These calculated values have been blurred a little, so none is exact

alpha-Al2O3, nearest-neighbor pair of a Si atom occupying an Al site and C substituting for O
functional: approximate HSE06
E(+3/+2) − E_VBM: 2.22 eV

monoclinic ZrO2, complex of Nb on the Zr sublattice and a single Cl atom replacing O at nearest-neighbour separation
functional: approximate HSE06
E(+2/+1) − E_VBM: 3.54 eV

SiGe, ordered as zinc blende (the real alloy is random), vacancy on the Ge sublattice with substitutional C on the Si site as its nearest neighbour
functional: approximate HSE06
remark: C_Si–v_Ge(-1) can rearrange into a lower defect; C_Si–v_Ge(-2) can rearrange into a lower defect
-1/-2 ionization level above the VBM: 0.4 eV

monoclinic HfO2, Sn_Hf-Ti_Hf pair
functional: approximate HSE06
thermodynamic 0/-1 level above the valence band: 3.77 eV